PbAsSeSF [C2/m]; ML-HSE06+D3; static dielectric constant κ 32.0
Nb3Te4(11-20)/Cs2ZrCl6(110) interface; ML-r²SCAN+rVV10 with HSE06 band edges (remark: this method failed a lab check); n-type barrier height 0.90 eV